Rough figures, taken from calculations and perturbed at random.

We report the approximate r2SCAN+rVV10 with HSE06 band edges conduction-band offset (film minus the substrate) for orthorhombic strontium bismuth tantalate (100) with a tetragonal Si3Ge (110) [diamond structure (100)] overlayer as 0.30 eV.
Entry for tetragonal barium titanate (100) with a hexagonal tungsten diselenide (0001) overlayer: approximate r2SCAN+rVV10 with HSE06 band edges conduction-band offset (film minus the substrate) = 0.38 eV.
[approximate r2SCAN+rVV10 with HSE06 band edges] The conduction-band offset (film minus the substrate) for anti-bixbyite magnesium phosphide (100) with an orthorhombic barium titanate (100) overlayer is -1.40 eV.
Applied to P42/mnm SnO2(110) on P63mc CdSe(10-10), approximate r2SCAN+rVV10 with HSE06 band edges gives the conduction-band offset (film minus the substrate) as about -0.52 eV.
Density functional theory with approximate r2SCAN+rVV10 with HSE06 band edges puts the conduction-band offset (film minus the substrate) for P63/mmc BaNiO3(10-10) on Cmc21 Mg2PN3(100) at about -4.1 eV.
With approximate r2SCAN+rVV10 with HSE06 band edges, the conduction-band offset (film minus the substrate) for trigonal tellurium (10-10) with a rhombohedral Bi2GeTe4 (0001) overlayer is about -0.99 eV.
The short answer is that the approximate r2SCAN+rVV10 with HSE06 band edges conduction-band offset (film minus the substrate) for trigonal gallium phosphate (10-10) with a rhombohedral calcium hexafluoroplatinate (01-12) overlayer is about -0.70 eV.
Approximate r2SCAN+rVV10 with HSE06 band edges conduction-band offset (film minus the substrate) for cubic indium phosphide (100) with a cubic chromium nitride (100) overlayer: about 0.3 eV.
Applied to trigonal zirconium disulfide (0001) with a monoclinic zirconium trisulfide (001) overlayer, approximate r2SCAN+rVV10 with HSE06 band edges gives the conduction-band offset (film minus the substrate) as 0.5 eV.
We consider tin selenide (100) [Pnma] with a cubic indium phosphide (110) overlayer, for which the approximate r2SCAN+rVV10 with HSE06 band edges conduction-band offset (film minus the substrate) is 0.44 eV.
For cubic cadmium telluride (110) with a rhombohedral Ga3PO7 (11-20) overlayer, the conduction-band offset (film minus the substrate) expected from approximate r2SCAN+rVV10 with HSE06 band edges is about 1.85 eV.
Estimated conduction-band offset (film minus the substrate) for cuprite cuprous oxide (110) with an orthorhombic zinc orthostannate (010) [spinel (110)] overlayer (approximate r2SCAN+rVV10 with HSE06 band edges): -0.56 eV.
